CuZn(110) on top of ZnTiO3(10−14) (ilmenite type) / ML-r2SCAN+rVV10 (remark: this method failed a lab check) / work of separation (WoS) 0.94 J/m2
Cu2AlBe4BTe8 (I-42m), T/K = 300 / ML-r²SCAN / lattice thermal conductivity κ_l in the absence of isotopic disorder 18.4 W/(m K)
AlInLiSbO6 (P21) / ML-r2SCAN+rVV10 / m_h 4.5 m_0
Sr9Mn5FeNi6 (C2/m), (201) surface / ML-r2SCAN+rVV10 / E_vac − E_F 2.60 eV
Ca4C3Zn (Pm-3m), neutral Zn-site vacancy (VZn), in the zinc-rich limit / ML-r²SCAN / E_f 0.63 eV
NaInMgCl6 (C2) / ML-r2SCAN+U+rVV10 / effective mass of electrons 0.86 m_0
Nb3In/ZnO(10-10) / ML-r2SCAN with HSE06 band edges (remark: this method failed a lab check) / n-type Schottky barrier -0.11 eV
Pm-3m HoHg(110) on I41/amd TiO2(101) / ML-r2SCAN+rVV10 (remark: this method failed a lab check) / work of interfacial separation 2.26 J/m2
ML SnS2/As(01-12) / ML-r2SCAN+rVV10 / unrelaxed work of adhesion 0.33 J/m2
V6Ti6Y3O20 (Cm) / ML-r²SCAN / predicted electronic band gap 0.16 eV
Ga2CdSe4 (P-42m), T/K = 300 / ML-r2SCAN+rVV10 / lattice thermal conductivity κ_l in the absence of isotopic disorder 5.8 W/(m K)
CdZnGe2P4 (Cm) / ML-r2SCANh / ε(0) 12.4
ScLaSr2S4 (Cm) / ML-r²SCAN / plasma frequency 2.79 eV
K3SbO3 (I-43m), K-site vacancy (VK) / ML-r2SCAN with HSE06 band edges (remark: further charges may be stable) / acceptor level (0/−) above E_v 1.17 eV
amorphous HfO2 with a CdMo metal gate, interfacial oxygen 7 nm⁻² / ML-r²SCAN (remark: a learned potential made the glass) / unrelaxed W_sep 2.58 J/m2
Cu5PtZn4 (P-43m) / ML-r²SCAN / predicted electronic band gap 0.00 eV
AlAsSb (68.75% Sb)–In0.1875Al0.8125As0.4375Sb0.5625 heterointerface on In0.375Al0.625As(110) / ML-HSE06+SOC (remark: this method failed a lab check) / conduction band lineup (second layer measured from the first layer) 0.07 eV
V2DyO4 (I41md) / ML-HSE06 / ε_∞ 6.48
Pm-3m Mg3NF3(100) on P41212 TeO2(100) / ML-r2SCAN+rVV10 (remark: this method failed a lab check) / work of interfacial separation 0.94 J/m2
Zr2SbGa2 (P21/m) / ML-r2SCAN+rVV10 / plasma frequency 2.80 eV
ML MoTe2/Nb2CS2 / ML-r2SCAN+rVV10 with HSE06 band edges (remark: this method failed a lab check) / n-type Schottky barrier 1.39 eV
Sc3Y2Rb2Cs3O10 (Fd-3m) / ML-r2SCAN+rVV10 / modulus of rigidity 41.8 GPa
BaGeTeO6 (P312), C on O's site / ML-r2SCAN with HSE06 band edges (remark: further charges may be stable) / donor level (+/0) above E_v 3.29 eV
Im-3m Nb(110) on I4/mmm Ba2HfS4(110) / ML-r2SCAN+rVV10 with HSE06 band edges (remark: this method failed a lab check) / n-type Schottky barrier -0.59 eV